Q: What does ML-r2SCAN give for LaY11 [P6/mmm]?
A: The plasma frequency is 1.96 eV.

Task: estimate the ML-r2SCAN result for Ho₂Re₃Si₅ [P4/mnc].
Answer: bulk modulus 179 GPa

Q: What does ML-r²SCAN+rVV10 give for Mn₃HfS₈ [R-3m]?
A: The electron effective mass is 0.82 electron masses.

Task: estimate the ML model of a dielectric-dependent hybrid with spin–orbit coupling result for the La₀.₅Bi₀.₅Ga₀.₇₅Sc₀.₂₅O₃–silver niobate heterointerface, pseudomorphic on SrHf₀.₅Sn₀.₅O₃(001) (remark: this method failed a lab check).
Answer: electron barrier from the first layer into the second -1.48 eV

Task: estimate the ML-r²SCAN+rVV10 result for a (110)-oriented surface of PIrTe [F-43m].
Answer: surface energy 1.21 J/m²

Q: What does ML-r²SCAN+rVV10 with HSE06 band edges give for the bismuth(0001)/zinc aluminate (001) interface?
A: The electron barrier is 2.68 eV.

Task: estimate the ML-r2SCAN result for Sc₅UPd₄ [R-3].
Answer: estimated band gap 0.00 eV

Task: estimate the ML-r2SCAN result for Zr₃Si₉N₁₆ [P-6].
Answer: estimated band gap 1.97 eV